Surrogate-model predictions

Compound, Functional, Remark, Work of separation W_sep [J/m2]
Bi(01-12) deposited on Zn2PN3(100), ML-r2SCAN+rVV10, this method failed a lab check: work of separation, 0.5
InSe(0001) [P6_3/mmc] deposited on BaCO3(100), ML-r2SCAN+rVV10, -, 0.2
P-3m1 Sb2Te(0001) on P6/mmm NbB2(10-11), ML-r2SCAN+rVV10, -, 0.9
hexagonal NbN(10-12) deposited on Li2CeP2(0001), ML-r2SCAN+rVV10, this method failed a lab check: work of separation, 2.3
YB2(11-20) deposited on CaZrO3(100), ML-r2SCAN+rVV10, this method failed a lab check: work of separation, 2.3
Pb2O3(10-2) deposited on Gd3GaO6(110), ML-r2SCAN+rVV10, -, 1.8
Au(001) on a Mo2N(101) (anti-anatase structure) substrate, ML-r2SCAN+rVV10, "this method has passed no lab check, and failed one on pairs that react", 2.5
Y(0001) on Ta2C(01−12) (anti-CdI2 structure), ML-r2SCAN+rVV10, "this method has passed no lab check, and failed one on pairs that react", 3.3
Au(100) deposited on ZnSe2(100), ML-r2SCAN+rVV10, this method failed a lab check: work of separation, 0.9
MgAl2O4(110) deposited on orthorhombic BaTiO3(010), ML-r2SCAN+rVV10, -, 2.7
Sb(0001) deposited on Ga(111), ML-r2SCAN+rVV10, -, 0.7
CuCl(111)A deposited on Ag2BaS2(0001), ML-r2SCAN+rVV10, -, 0.4